Pd₂Nb (Immm, #71) by ML-r2SCAN (remark: without LO-TO splitting) -> highest zone-center phonon frequency 198 cm-1
Sn₅Tl₂Ac₄Ge₈ (P4/mbm, #127) by ML-r2SCAN -> plasma frequency 3.0 eV